These notes report only estimates from a machine-learned model of what the named methods would give, not calculations or measurements. Some random noise has been added.

ML-predicted r2SCAN | Zn on the Si sublattice sitting between the Li film and the Si(001) surface (remark: an idealized interface) | energy of segregation (dopant at the optimal interface site minus dopant in the semiconductor) | -2.3 eV
Entry for a single Ag interstitial where amorphous Al2O3 meets Si(001) (remark: an idealized interface; a learned potential made the glass): ML-predicted r2SCAN best-site segregation energy = -1.51 eV.
The short answer is that the ML-predicted r2SCAN segregation energy (final minus initial energy as the dopant leaves the semiconductor interior for the best interface site) for an extra N atom between lattice sites at the interface of Si(111) with an overlayer of BeAu (relaxed from COD 1510595) (remark: an idealized interface) is -1.23 eV.
The ML-predicted r2SCAN number for the interfacial dopant segregation energy of the Pt interstitial sitting between the ErSi film and the Si(110) surface (remark: an idealized interface) is -1.7 eV.
We consider the Fe_i defect at the Ge(110) face beneath a layer of EuSi2 (remark: an idealized interface), for which the ML-predicted r2SCAN segregation energy (best interface site versus semiconductor bulk, negative values favour pile-up) is -5.3 eV.
Our ML-predicted r2SCAN estimate of the segregation energy (dopant energy at the best interface site minus that inside the semiconductor) for an interstitial F atom in the interfacial region of Nb2Se3/Si(110) (remark: an idealized interface) is -1.4 eV.
In ML-predicted r2SCAN, the segregation energy (best interface site versus semiconductor bulk, negative values favour pile-up) associated with an extra F atom between lattice sites at the plane of contact between TaNi2Ga (relaxed from COD 1522471) and Si(110) (remark: an idealized interface) is about -1.31 eV.
For a substitutional Ga atom located at the Si(111)/TaN boundary (remark: an idealized interface), the dopant segregation energy (best interface site relative to the semiconductor interior, negative if the interface is preferred) at the ML-predicted r2SCAN level of theory is -0.90 eV.
System: the F_i defect at the interface of Si(001) with an overlayer of Ag3Sn (remark: an idealized interface); functional: ML-predicted r2SCAN; segregation energy: about -1.5 eV.
